Learned estimates of DFT results for known or invented materials:

cesium copper cadmium sulfide Cs₄Cu₂Cd₅S₈ in C2, temperature: 300
functional: ML-DFT (r2SCAN)
average lattice thermal conductivity κ_L at room temperature without isotope scattering (Boltzmann transport equation, r2SCAN): 0.46 W/m·K

indium palladium telluride In₂Pd₂Te in I4₁/amd, (100) surface
functional: ML-r2SCAN+rVV10
E_surf: 0.78 J m⁻²

Ga₂SbOCl₇ in P2₁/m, (101̄) surface, from the bulk band edges
functional: ML-hybrid DFT (HSE06)
ionization potential: 8.28 eV

titanium silver nitride Ti₂AgN in Cmcm, (010) surface
functional: ML-DFT (r2SCAN)
adsorption energy of OH calculated with the r²SCAN functional: -1.09 eV

Na₃Ti₂O₂(PO₄)₂Cl in Fmm2
functional: ML-DFT (r2SCAN)
E_f: -2.72 eV/atom

Hf₂Cu/CdZnTe₂(110) stack
functional: ML-DFT (r2SCAN)
interface energy E_int: 0.42 J m⁻²

Re(101̄0)–ML PdS₂ interface
functional: ML-r2SCAN+rVV10 with HSE06 band edges
remark: this method failed a lab check
electron barrier height: 1.22 eV

Tm₂MnGe₄O₁₂ in Cmme
functional: ML-r2SCAN+U and HSE06
static relative permittivity: 9.8